Machine-learning estimates for possibly hypothetical materials (not simulated directly):

[ML-r²SCAN] Ge₅S₄ (I4/m, tetragonal): phonon free energy at 100 K = 26.0 meV atom⁻¹
[ML-r²SCAN+U] Fe8Ti3O18 (C2/m): phonon free energy at 100 K = 68.6 meV atom⁻¹
[ML-r²SCAN] LuO₂ (C2/m, monoclinic): phonon free energy at 100 K = 61.5 meV atom⁻¹
[ML-r²SCAN] Cs₇Sr₇S₇NO₂₈F₁₀ (C2/m, monoclinic): phonon free energy at 100 K = 67.0 meV atom⁻¹
[ML-r²SCAN+rVV10] SbPo (P3̄m1, trigonal): phonon free energy at 100 K = 2.8 meV atom⁻¹
[ML-r²SCAN+rVV10] KLiSe (P4/nmm): phonon free energy at 100 K = 29.0 meV atom⁻¹
[ML-r²SCAN] full-Heusler Ir₂MnSi: phonon free energy at 100 K = 33.4 meV atom⁻¹
[ML-r²SCAN] NaBa₃HfO₆ (R3̄c, rhombohedral): phonon free energy at 100 K = 38.5 meV atom⁻¹